Crystal	Symmetry	Case	Method	Remark	Result
Sn4Zn4CaS4Cl14	#2	-	ML-r2SCAN+rVV10	-	bulk modulus 17 GPa
SiO2/Mn3Sr interface	-	-	ML-r2SCAN	a learned potential made the glass	unrelaxed work of separation 2.1 J/m²
HoC8F15	P-1	-	ML-HSE06	4f levels left out	estimated band gap 5.8 eV
Bi4InTiZr6Hf6	#189	-	ML-r2SCAN	-	plasma frequency 2.1 eV
Ti4MgN6	#12	-	ML-HSE06	-	static dielectric constant 132
SrZnO2(101) (Pnma)/AgIn5Se8(001) (P-42m) stack	-	-	ML-r2SCAN+rVV10 with HSE06 band edges	-	valence offset (film less substrate) 0.1 eV
CaAs2O6	#15	-	ML-r2SCAN	-	static dielectric constant 8
Hf3Mg2Ge3	Cmcm	(011) surface	ML-r2SCAN	-	work function 3.7 eV
C6H11N2O4P	#2	-	ML-r2SCAN+rVV10	-	hole mass 10 m_e
BaMg2As2(0001) (P-3m1)/AlP(100) (F-43m) stack	-	-	ML-r2SCAN+rVV10 with HSE06 band edges	-	valence offset (film less substrate) 0.3 eV
GaPtEr	#62	-	ML-r2SCAN	-	plasma frequency 4.2 eV
IrCuO2 (10-10) surface	#187	-	ML-r2SCAN+rVV10	-	surface energy 1.4 J/m2
TlAgS2O8	#12	-	ML-HSE06	-	electronic permittivity 3.0
FeKO2	#43	vacant K site, growth conditions giving the lowest defect formation energy	ML-r2SCAN with HSE06 band edges	further charges may be stable	formation energy with Fermi level in mid gap 0.5 eV
C18H10N4O4Zn	#2	-	ML-HSE06	-	estimated band gap 3.5 eV
Bi4Pt4Ba3 (10-1) surface	#12	-	ML-r2SCAN	-	adsorption energy of S by r2SCAN -1.3 eV
Cr2AlC(0001) (P6_3/mmc) contact on ZrSe2(0001) (P-3m1)	-	-	ML-r2SCAN+rVV10 with HSE06 band edges	this method failed a lab check	electron barrier 0.1 eV
Hf4RhCu2In	P4mm	-	ML-r2SCAN	-	estimated band gap 0.0 eV
Ru2CsSi2	#139	-	ML-r2SCAN	-	shear modulus 28 GPa
AlPtPd	#189	-	ML-r2SCAN	-	resistivity at 300 K 15 μΩ cm
Ga3FeZn8O9N3	#1	neutral vacant O site, O-rich chemical potentials	ML-r2SCAN	-	formation energy 4.1 eV
Zr5Te4(100) (I4/m) on Rb2O(111) (Fm-3m)	-	-	ML-r2SCAN+rVV10	this method failed a lab check	work of separation 0.3 J/m²
PaO4B (100) surface	#2	-	ML-r2SCAN+rVV10	-	ionization potential 7.4 eV
CoOs3	P-6m2	(10-11) surface	ML-r2SCAN	-	work function 5.0 eV
LuAlP2	Pmc21	-	ML-r2SCAN	-	bulk modulus 83 GPa
InSr3P3	#64	-	ML-r2SCAN+rVV10	without LO-TO splitting	highest zone-center phonon 318 cm-1
Ba3Te2O7	#15	-	ML-PBEsol	-	bulk modulus 50 GPa
Na2KPS4	#121	-	ML-r2SCAN+rVV10	-	hole mass 1.9 m_e
amorphous tantalum calcium oxynitride (Ca/(Ta+Ca) = 0.24, N/(N+O) = 0.53)	-	-	ML-r2SCAN+rVV10	a learned potential made the glass	density 7.8 g/cm³
CaYPd2P2	P-6m2	-	ML-r2SCAN	-	formation energy -1.3 eV/atom
NaZr2S4	R-3m	-	ML-r2SCAN	-	estimated band gap 0.0 eV
FeCo3Hf2	#166	Fe and Co on each other's sites, charge: 0	ML-r2SCAN	-	energy to exchange two nearby atoms 0.2 eV